Surrogate-model predictions for materials that may not exist (not calculations)

ML-r²SCAN run on Zn3AgPdPt intermetallic (P31m, trigonal) finished: formation energy from the elements = -0.39 eV per atom